Properties predicted by machine learning for real and hypothetical materials (not calculations):

At the ML-DFT (r2SCAN) level, tetragonal Au₄Ge₃Pb₃Yb₂Zn in P4/mmm shows an opaque-surface solar absorptance α_sol of 36 %.